Estimates, from a fitted model

Columns: ML-estimated polycrystalline Young's modulus [gigapascals]; ML-estimated thermal conductivity [W/(m K)]; ML-estimated atomic volume Ω [Å^3]
Ti0.95In0.05, 120 12 17.69
Ti3Si0.4Ge0.6C2, 320 32 12.15
YbGa2Ge2, 80 16 21.1
Ag3Li6RhSn3, 71 25 16.86
In2O7SrTb2, 170 2.1 13.77
Ta0.33Si0.135Fe0.315Al0.22, 290 5.5 13.92
Ta0.17V0.83C, 470 26 9.58
Ta1.67V6.33O0.02, 120 14 14.67
NiO5Sn2, 220 11 11.39
ScSb2, 100 16 24.2
Ni0.49Au0.51, 140 80 13.95
C9Nb8SbTi2, 370 17 12.05
Ta7Te6, 74 4.0 23.3
Al3Eu8Te17, 43 0.77 32.4
Bi3GaTe6, 43 0.72 32.2
WO (P-6m2), 310 32 11.31